Machine-learning estimates, not calculations

## m-HfO2, P_Hf-Si_O pair
ML-HSE06 results
binding energy (positive if they attract) (P_Hf(+1) + Si_O(+4) → P_Hf–Si_O(+5)): 1.99 eV